Rb6PtGe2O2Se6 [P-1] by ML-HSE06 → estimated band gap E<sub>g</sub> 2.85 eV
Ga<sub>3</sub>Mn<sub>3</sub>Si<sub>5</sub>Sr<sub>3</sub> [Fdd2] by ML-HSE06 → estimated band gap E<sub>g</sub> 0.00 eV
AuBr<sub>2</sub>K [C2/m] by ML-HSEsol → estimated band gap E<sub>g</sub> 3.95 eV
RaFePF [P4/nmm] by ML-HSE06 → estimated band gap E<sub>g</sub> 0.80 eV
RaSr2(AsO4)2 [R-3m] by ML-HSE06 → estimated band gap E<sub>g</sub> 6.02 eV
NiSe<sub>2</sub>U<sub>3</sub> [Immm] by ML-HSE06 → estimated band gap E<sub>g</sub> 0.00 eV
BaCs<sub>12</sub>I<sub>14</sub> [R-3] by an ML model of an optimally tuned hybrid → estimated band gap E<sub>g</sub> 6.33 eV
Ga<sub>3</sub>Ni<sub>2</sub>Zr<sub>3</sub> [Cmcm] by ML-HSE06 → estimated band gap E<sub>g</sub> 0.00 eV
KGe6Te2Se7 [P2] by ML-HSE06 → estimated band gap E<sub>g</sub> 0.81 eV
AgSr(NO₃)₂ [C2/c] by ML-HSE06 → estimated band gap E<sub>g</sub> 1.73 eV
S<sub>2</sub>Se<sub>4</sub>W<sub>3</sub> [Cmcm] by ML-HSE06+D3 → estimated band gap E<sub>g</sub> 1.32 eV
NaSeNCl5F3 [Pnma] by ML-HSE06 → estimated band gap E<sub>g</sub> 3.80 eV